compound, space group, theory, result
Pd2Al4C2Se2S3, Pna2_1, ML-r2SCAN and r2SCAN+rVV10, high-frequency relative permittivity 8.9
Ag4SiS4, C2, "ML-HSE06, on the structure from r2SCAN+rVV10", HSE06 electronic dielectric constant 6.31
Rb5Br6O4, P4_2/mmc, ML-r2SCAN and r2SCAN+rVV10, high-frequency relative permittivity 2.88
silver cadmium gallium telluride AgCdGaTe3, I-42d, ML-r2SCAN, electronic part of the relative permittivity at the r²SCAN level 9.2
Pb2C3O8, C2/m, ML-r2SCAN and r2SCAN+rVV10, high-frequency relative permittivity 3.48
IrMo3CuY8O21, P1, ML-HSE06, high-frequency relative permittivity 4.84
CoTe6O13, R-3, ML-HSE06, high-frequency relative permittivity 4.56
Sr3Mo2O9, C2/c, ML-HSE06, high-frequency relative permittivity 4.33
magnesium titanium tin oxide Mg3Ti5Sn2O17, Fmmm, ML-r2SCAN, electronic part of the relative permittivity at the r²SCAN level 4.60
CoV3O8, P1, ML-r2SCAN+U and HSE06, high-frequency relative permittivity 5.12
NaClO4, I4_1/a, ML-r2SCAN, high-frequency relative permittivity 2.31
ZrMnP2O8, P2_1/m, ML-r2SCAN+U and HSE06, high-frequency relative permittivity 2.99